# Output of a DFT surrogate for possibly hypothetical materials (not first-principles results)

Q: What does ML-r2SCAN meta-GGA give for Y<sub>5</sub>Fe<sub>2</sub>Au<sub>3</sub>F<sub>30</sub> (R-3c, rhombohedral)?
A: The m<sub>e</sub>* along c is 19.7 mₑ.

Task: estimate the ML-r2SCAN meta-GGA result for Sr3Zn3Fe6Ag2P8 (P4/mmm).
Answer: N(E<sub>F</sub>) with SOC 0.288 per eV per atom

Q: What does ML-r²SCAN+rVV10 shifted to the HSE06 gap give for C<sub>10</sub>H<sub>10</sub>F<sub>10</sub>Cu<sub>3</sub>N<sub>2</sub> (P-1, triclinic)?
A: The Δn at 589 nm is 0.240.

Q: What does ML-r2SCAN meta-GGA give for RbLaS₂ (R3̄m)?
A: The m<sub>n</sub>* parallel to the (001) plane is 0.62 mₑ.

Task: estimate the ML-r²SCAN+U result for MnAsO4 (P21/c).
Answer: θ<sub>Debye</sub> 463 K

Q: What does ML-r2SCAN meta-GGA give for HfSc<sub>5</sub>Zn<sub>2</sub>Ga<sub>3</sub>Cu<sub>4</sub>Au (I4/mmm, tetragonal)?
A: The ρλ along the most favorable axis is 19.2 ×10⁻¹⁶ Ω m².

Q: What does ML-r²SCAN shifted to the HSE06 gap give for BaSrMg<sub>4</sub>ZnHgO<sub>8</sub> (Cmcm, orthorhombic)?
A: The refractive index n<sub>c</sub> at 589 nm is 1.98.

Task: estimate the ML-r²SCAN+rVV10 result for the P-4m2 Si<sub>3</sub>Ge (210) [diamond structure (310)]/R-3m RbSmO<sub>2</sub> (10-11) interface.
Answer: interface dipole 3.95 eV